- Mn3Cr3Sb4As3F29 [Pmmm, no. 47]: ML-r2SCAN+rVV10 rigidity modulus 15.2 GPa